Surrogate-model predictions

We ran ML-predicted r²SCAN+rVV10 on Si(100) [Fd-3m] with a TiSb2(101) [I4/mcm] overlayer (remark: this method failed a lab check: work of separation) and found that its work of separation is 1.52 J m-2.
We ran ML-predicted r²SCAN+rVV10 on P4/mbm Nb3B2(111) on P63/mmc ZrNi3(10-10) and found that its work of separation is 4.9 J m-2.
When CaF2(111) [Fm-3m] with a HgF2(111) [Fm-3m] overlayer is calculated with ML-predicted r²SCAN+rVV10, the work of separation is 1.05 J m-2.
When TiW(100) [Fd-3m] [bcc (100)] with a NbN(100) [Fm-3m] overlayer is calculated with ML-predicted r²SCAN+rVV10, the work of separation is 5.45 J m-2.
When Ni(001)/B-type pentoxide-structured Nb2O5(111) is calculated with ML-predicted r²SCAN+rVV10 (remark: this method failed a lab check: a work of adhesion's change between two substrates), the work of separation is 1.71 J m-2.
We ran ML-predicted r²SCAN+rVV10 on Fm-3m Cu(100) on Fm-3m Th(110) and found that its work of separation is 2.65 J m-2.
We ran ML-predicted r²SCAN+rVV10 on Pm-3m YPd3(111) on Fm-3m Na2Se(111) (remark: this method failed a lab check: work of separation) and found that its work of separation is 0.75 J m-2.
We ran ML-predicted r²SCAN+rVV10 on P6/mmm YSi2(10-10) on Fm-3m PtSn2(111) and found that its work of separation is 1.24 J m-2.
When ZnSb(100) [Pbca] with a La2O2Te(102) [I4/mmm] overlayer is calculated with ML-predicted r²SCAN+rVV10, the work of separation is 0.37 J m-2.
We ran ML-predicted r²SCAN+rVV10 on Re(0001)/tungsten carbide-structured MoC(10−11) (remark: this method has passed no lab check, and failed one on pairs that react) and found that its work of separation is 4.89 J m-2.
When ZnSb(010) [Pbca] with a TiAlN2(001) [P4/mmm] [rock salt (100)] overlayer is calculated with ML-predicted r²SCAN+rVV10 (remark: this method failed a lab check: work of separation), the work of separation is 1.22 J m-2.
We ran ML-predicted r²SCAN+rVV10 on Pb(111) [Fm-3m] with a Ca(111) [Fm-3m] overlayer and found that its work of separation is 1.3 J m-2.